Machine-learning estimates for possibly hypothetical materials (not calculations)

With ML-r²SCAN, we obtain for a ScAl₃/AlN (0001̄) Schottky junction a specific interfacial energy of 1.7 J/m².
Calculations on BeAl₂O₄ (100) covered by Os (0001) with ML-r2SCAN+rVV10 with HSE06 band edges yield a Schottky barrier Φn of 5.4 eV.
With ML-r2SCAN+rVV10, we obtain for K6Ce2YSbTe3S6 (C2/m) (remark: without LO-TO splitting) a highest optical phonon frequency at Γ of 275 cm⁻¹.
Calculations on Sc₁₁Sb₃O₂₄ (P1, #1) with ML-r²SCAN yield a high-frequency dielectric constant of 4.3.
With ML-r2SCAN+U, we obtain for Ba₂VO₅ (Cmcm, #63) a ΔEf of -2.8 eV atom⁻¹.
With ML-r2SCAN+rVV10, we obtain for CoAl(110) on LiTaO3(11−20) (lithium niobate structure) (remark: this method failed a lab check) a work of interfacial separation per unit area of 1.6 J/m².
Calculations on the Mg₀.₃₇₅Cd₀.₁₂₅Zn₀.₅O/Mg₀.₀₆₂₅Cd₀.₁₈₇₅Zn₀.₇₅O interface, (0001) orientation, at the in-plane lattice constant of GaN with ML-HSE06 + spin-orbit coupling (remark: this method failed a lab check) yield a valence band offset of Mg₀.₃₇₅Cd₀.₁₂₅Zn₀.₅O with respect to Mg₀.₀₆₂₅Cd₀.₁₈₇₅Zn₀.₇₅O of -0.3 eV.
With ML-r2SCAN+U and HSE06, we obtain for Co₂O(PO₄) (C2/c, #15) a static relative permittivity of 13.
With ML-r²SCAN, we obtain for a neutral N vacancy defect in YTh₂N (P6₃/mmc, #194) (N-rich regime) a formation energy of 4.1 eV.
With ML-r²SCAN, we obtain for Mo₂₀FeSi₄₂ (P2, #3) an incompressibility of 213 GPa.
Calculations on the (001) surface of Ca3RhZn3 (C2/m) with ML-r²SCAN yield a work function of 2.8 eV.
Calculations on MnHf2S6 (C2/m) with ML-r2SCAN+rVV10 yield an electron band mass of 1.1 m_0.
Calculations on a H dopant on a S site in Cu₆SnWS₈ (F4̄3m, #216) with ML-DD-RSH-CAM (remark: further charges may be stable) yield a (-1/0) thermodynamic transition level above the valence band edge of 1.8 eV.
Calculations on ScIrSi (Pnma, #62) with ML-r²SCAN yield a Drude plasma energy ħΩ_p of 1.9 eV.
Calculations on the β-(Al₀.₇₅In₀.₂₅)₂O₃/β-(Al₀.₂₅Ga₀.₇₅)₂O₃ interface, (2̄01) orientation, at the in-plane lattice constant of β-Ga₂O₃ with an ML model of a dielectric-dependent hybrid + spin-orbit coupling (remark: this method failed a lab check) yield a valence band offset of β-Al₁.₅In₀.₅O₃ with respect to β-Al₀.₅Ga₁.₅O₃ of 0.0 eV.
With ML-r2SCAN+rVV10, we obtain for non-crystalline Al₇₆Ge₁₃Se₁₁ (remark: a learned potential made the glass) a density ρ of 3.6 g/cm³.